According to ML-HSE06 on a learned potential's paths, migration of the La vacancy in Ti$_{2}$La$_{2}$O$_{7}$ [#227] (ion charge: 3, path: the easiest) has an activation energy for migration of 2.30 eV. According to ML-r2SCAN on a learned potential's paths, Pt migration by the vacancy mechanism in Pt3Co [Pm-3n] (path: the easiest) has an activation energy for migration of 1.12 eV. At the ML-r2SCAN on a learned potential's paths level, migration of the B vacancy in MnYB$_{2}$ [#63] (path: the easiest) shows an activation energy for migration of 2.08 eV. According to ML-r2SCAN on a learned potential's paths, migration of the O vacancy in cubic Rh$_{2}$NiO$_{4}$ (path: the easiest) has an activation energy for migration of 1.51 eV.